Estimated by a model fitted to DFT

Calculations on P63/mmc Cr2AlC(0001) on P21/m HfTe3(001) with ML-predicted r²SCAN+rVV10 yield a work of separation of 2.05 J/m^2.
Calculations on the P4/nmm Ta$_2$Se(001)/P6/mmm scandium diboride (11$\bar{2}$0) interface with ML-predicted r²SCAN+rVV10 yield a work of separation of 0.92 J/m^2.
With ML-predicted r²SCAN+rVV10, we obtain for CuAu(101) on HfSi(210) (FeB structure) (remark: this method has passed no lab check, and failed one on pairs that react) a work of separation of 2.87 J/m^2.
With ML-predicted r²SCAN+rVV10, we obtain for the Fm$\bar{3}$m strontium oxide (100)/I4/m barium calcium tungstate (001) interface a work of separation of 0.94 J/m^2.
With ML-predicted r²SCAN+rVV10, we obtain for the strontium(111)–Pt-terminated PtCoO$_2$(0001) (delafossite structure) interface (remark: this method has passed no lab check, and failed one on pairs that react) a work of separation of 3.65 J/m^2.
With ML-predicted r²SCAN+rVV10, we obtain for I41md NbAs(001) on P41212 SiO2(100) (remark: this method failed a lab check: work of separation) a work of separation of 3.26 J/m^2.
Calculations on the Fd$\bar{3}$m LiZn(111)/P6$_3$/mmc vanadium phosphide (10$\bar{1}$0) interface with ML-predicted r²SCAN+rVV10 yield a work of separation of 1.57 J/m^2.
With ML-predicted r²SCAN+rVV10, we obtain for the P4$_2$/mnm ruthenium dioxide (110)/P$\bar{6}$m2 zirconium monotelluride (10$\bar{1}$0) interface a work of separation of 1.15 J/m^2.
Calculations on the Pm$\bar{3}$m ZrRu(100)/Fm$\bar{3}$m lanthanum bismuthide (100) interface with ML-predicted r²SCAN+rVV10 yield a work of separation of 3 J/m^2.
With ML-predicted r²SCAN+rVV10, we obtain for the I$\bar{4}$2m Zr$_3$GeO$_8$(001)/P6$_3$/mmc SrIn$_2$P$_2$(0001) interface a work of separation of 1.15 J/m^2.
Calculations on the R$\bar{3}$m cadmium cyanamide (01$\bar{1}$2)/Fddd scandium(III) sulfide (001) interface with ML-predicted r²SCAN+rVV10 yield a work of separation of 1.3 J/m^2.
With ML-predicted r²SCAN+rVV10, we obtain for the P2$_1$3 rhodium silicide (100)/Fd$\bar{3}$m LuRh$_2$(100) interface a work of separation of 3.39 J/m^2.
With ML-predicted r²SCAN+rVV10, we obtain for the P6$_3$/mmc PtSn(10$\bar{1}$0)/P6$_3$/mmc Ti$_2$AlC(0001) interface a work of separation of 3.4 J/m^2.
Calculations on the Pm$\bar{3}$m TiRu(111)/P6$_3$/mmc sodium phosphide (10$\bar{1}$0) interface with ML-predicted r²SCAN+rVV10 (remark: this method failed a lab check: work of separation) yield a work of separation of 1.59 J/m^2.
Calculations on Pnma ZrPtGe(100) on Pnma CuSbS2(001) with ML-predicted r²SCAN+rVV10 (remark: this method failed a lab check: work of separation) yield a work of separation of 3.16 J/m^2.
With ML-predicted r²SCAN+rVV10, we obtain for P4/mmm MnIr(112) on Pm-3m YAg(100) a work of separation of 3.64 J/m^2.